Estimated by a model fitted to DFT

Ti(0001) on Mo2N(100) (anti-anatase structure) / ML-estimated r²SCAN+rVV10 (remark: this method has passed no lab check, and failed one on pairs that react) / separation work 4.64 J/m2
MgPd(100)/ZrGeO₄(001) / ML-estimated r²SCAN+rVV10 (remark: this method failed a lab check: work of separation) / ideal work of separation (W_sep) 1.99 J/m2